Values estimated by a neural network.

Compound	Theory	Remark	Electron Schottky barrier [eV]
film of tetragonal TiAl3(001) on monoclinic Al2O3(100)	ML-r²SCAN+rVV10 with HSE06 band edges	this method failed a lab check	1.87